Read every value below as a machine-learned estimate of what the stated method would give, not as a calculation or measurement. Some random noise has been added.

The table lists the ML-estimated HSE06 binding energy (drop in energy from two distant neutral defects to one neutral pair) for the 1NN complex of Mg substituting for Hf with Au on the Hf sublattice in HfO2 (Pca21) as 0.35 eV.
The dopant segregation energy (positive if the dopant prefers the semiconductor interior to every interface site) obtained with ML-estimated r2SCAN for the Ta (bcc)/Si(110) heterointerface hosting the Pd interstitial (remark: an idealized interface) is -2.01 eV.
Next is one Na atom in an interstitial position at the plane of contact between Ta5Sb4 and Ge(111) (remark: an idealized interface), where ML-estimated r2SCAN puts the segregation energy (energy change on moving the dopant from inside the semiconductor to its most stable interface site) at -1.69 eV.
For Cd(0001)/Al2O3(100) (β-gallia structure) with B at an areal density of 10.2 nm^-2 between film and substrate (remark: not checked against measurements), the ML-estimated r2SCAN work of separation after relaxation is about 0.1 J/m2.
Estimated interfacial work of separation (both surfaces relaxed, impurity retained by the one that binds it more strongly) for the Cu(001)/MoSi2(001) (molybdenum disilicide structure) interface after the addition of B at an areal density of 11.7 nm^-2 (remark: not checked against measurements) (ML-estimated r2SCAN): 2.56 J/m2.
Based on ML-estimated r2SCAN, the interfacial work of separation for the Cr(110)/La2O3(0001) (A-type sesquioxide structure) stack with a sheet density of 8.4e14 Cl atoms per cm² between the layers (remark: not checked against measurements) is estimated at 0.2 J/m².
As for silicon containing a single W atom replacing Si and O occupying one Si site as nearest neighbours, the association energy (energy released on pairing, with all species neutral) with ML-estimated HSE06 comes out at 2.2 eV.
Modelling the Ce(001)/Ta2C(01-12) (anti-CdI2 structure) interface after the addition of 1.3e15 atoms/cm² of F (remark: this method has passed no lab check, and failed one on pairs that react) with ML-estimated r2SCAN+rVV10, one finds that the relaxed work of separation is 1.78 J/m².
